{"formula": "YSrNaH6", "sg": "P3", "xc": "ML-r2SCAN", "conduction-band effective mass [mₑ]": 0.95}
{"formula": "cubic NaBr(100) covered by cubic CaSe(100)", "xc": "ML-r²SCAN+rVV10 with HSE06 band edges", "barrier height for holes going from the film to the substrate [eV]": 2.06}
{"formula": "GaAu3H", "sg": "Pm-3m", "case": "(210) surface", "xc": "an ML model of the study of adsorption in HSE06+D4 (starting from r²SCAN's structures)", "H* adsorption energy ΔE_ads (hybrid DFT, HSE06+D4) [eV]": -0.07}
{"formula": "Na2CdC4O8", "sg": "Pmmn", "xc": "ML-r2SCAN", "hole effective mass [mₑ]": 3.7}
{"formula": "Rh(001) bonded to PbF2(111)", "xc": "ML-r²SCAN+rVV10 with HSE06 band edges", "barrier height Φ_Bn [eV]": 2.75}
{"formula": "tetragonal BaWO4(001) covered by hexagonal MgTe(11-20)", "xc": "ML-r²SCAN+rVV10 with HSE06 band edges", "barrier height for holes going from the film to the substrate [eV]": 3.09}
{"formula": "InKO2", "sg": "Cmce", "case": "(010) surface", "xc": "ML-r2SCAN", "E_vac − E_VBM [eV]": 3.53}
{"formula": "Ga18CdP18S", "sg": "P1", "case": "(010) surface", "xc": "an ML model of the study of adsorption in HSE06 (starting from r²SCAN's structures)", "ΔE_H* (HSE06) [eV]": 0.22}
{"formula": "Ga2Mo3CoY3", "sg": "P-62m", "xc": "ML-r2SCAN", "E_f [eV per atom]": -0.18}
{"formula": "Pt2FeSbO8", "sg": "Imm2", "case": "(132) surface", "xc": "ML-r²SCAN+U", "E_vac − E_VBM [eV]": 6.80}
{"formula": "CuWTi2", "sg": "P4/mmm", "xc": "ML-r2SCAN", "K_0 [GPa]": 164}
{"formula": "Hg3GeO2F6", "sg": "R-3m", "xc": "ML-r²SCAN+rVV10", "estimated band gap [eV]": 1.34}
{"formula": "Sn4Ga6In2Eu", "sg": "P-3m1", "xc": "ML-r2SCAN", "estimated band gap [eV]": 0.00}
{"formula": "Sc2TeSe2", "sg": "R-3m", "case": "(0001) surface", "xc": "ML-r2SCAN", "E_vac − E_VBM [eV]": 6.15}
{"formula": "AlGaN2(10-10)/La3In interface", "xc": "ML-r2SCAN", "interfacial energy σ [J/m^2]": -0.55}
{"formula": "Pt3In5", "sg": "Im-3m", "case": "neutral In vacancy (V_In), indium-rich environment", "xc": "ML-r2SCAN", "formation energy [eV]": 1.30}
{"formula": "Li2CoW2O8", "sg": "P-1", "xc": "ML-HSE06", "electronic part of the relative permittivity (ε_el)": 4.26}
{"formula": "IrLa4Te2Se", "sg": "P2/m", "xc": "ML-r²SCAN+rVV10", "K_0 [GPa]": 61}
{"formula": "Ga2AsSb(001)/NbAl3 interface", "xc": "ML-r²SCAN with HSE06 band edges", "remark": "this method failed a lab check", "barrier height Φ_Bn [eV]": 0.04}
{"formula": "a-Se-Si-Sb-Ge (20 at.% Si, 15 at.% Sb and 8 at.% Ge, balance Se)", "xc": "ML-r²SCAN with HSE06's shift", "remark": "a learned potential made the glass; this method failed a lab check", "estimated Tauc gap [eV]": 1.53}
{"formula": "PdMgS", "sg": "P31m", "case": "Mg and Pd on each other's sites, charge: 0", "xc": "ML-r2SCAN", "formation energy of a close antisite pair [eV]": 1.44}
{"formula": "RbZn4Y3O9", "sg": "P2/c", "case": "(101) surface, from the bulk band edges", "xc": "ML-r2SCAN", "E_vac − E_VBM [eV]": 5.26}
{"formula": "Hf3BaO7", "sg": "Cm", "xc": "ML-HSE06", "remark": "without LO-TO splitting", "top zone-centre optical mode [1/cm]": 811}
{"formula": "K0.5Ag0.5Ta0.75Nb0.25O3/BaZrO3 on Ba0.5Ca0.5ZrO3(001)", "xc": "an ML model of a dielectric-dependent hybrid+SOC", "remark": "this method failed a lab check", "barrier height for holes going from the first layer to the second layer [eV]": 0.59}
{"formula": "AlHgCsSe3", "sg": "P2_1/c", "xc": "ML-vdW-DF3-opt2", "estimated band gap [eV]": 1.69}
{"formula": "Sc4V2Si3C3", "sg": "C2/c", "xc": "ML-r2SCAN", "E_f [eV per atom]": -0.72}
{"formula": "Ba3Sc2Al2Sn2Sb6", "sg": "Pna21", "xc": "ML-r²SCAN+rVV10", "E_f [eV per atom]": -0.82}
{"formula": "In4Mg3O9", "sg": "Cmm2", "xc": "ML-r2SCAN", "static k value": 13.0}
{"formula": "orthorhombic MgB7(010) grown on anticotunnite Cs2S(001)", "xc": "ML-r²SCAN+rVV10", "remark": "this method failed a lab check", "work of separation W_sep [J/m^2]": 1.06}
{"formula": "Si/AlxGa1−xAs (x = 0.5) on In0.325Ga0.675As(110)", "xc": "ML-HSE06+SOC", "remark": "this method failed a lab check", "barrier height for electrons going from the first layer to the second layer [eV]": 0.66}
{"formula": "AgScCaO3", "sg": "P2_1/m", "case": "(100) surface, from the bulk band edges", "xc": "ML-r2SCAN", "E_vac − E_VBM [eV]": 4.36}
{"formula": "a-SiTaON (19.2 at.% Si, 13.9 at.% Ta, 54.9 at.% O and 12.1 at.% N)", "xc": "ML-HSE06", "remark": "a learned potential made the glass", "estimated band gap including tail states [eV]": 3.66}